Machine-learning estimates for possibly hypothetical materials (not first-principles results):

Crystal; Functional; Remark; Result
La0.5Bi0.5AlO3/LaScO3 heterojunction, pseudomorphic on YGa0.25Lu0.75O3(001); an ML model of a dielectric-dependent hybrid+SOC; this method failed a lab check; electron barrier from the first layer into the second 1.84 eV
bilayer of Al2S3; ML-r²SCAN+rVV10; this method failed a lab check; work of separation 0.322 J/m²
Fe(110)/CoSi2(110); ML-r²SCAN+rVV10; this method failed a lab check; work of separation 4.42 J/m²
Au-doped Al at 450 K; ML-DFT (r2SCAN); -; free energy of segregation to grain boundaries -0.46 eV